Estimated by a model fitted to DFT

[estimated r2SCAN+rVV10] L12 ThRh₃(111)/D03-ordered Fe₃Al(100): interface separation energy = 3.82 J/m2
[estimated r2SCAN+rVV10] AlB2-type YbSi₂(10-11)/C15 PrPt₂(110): interface separation energy = 2.89 J/m2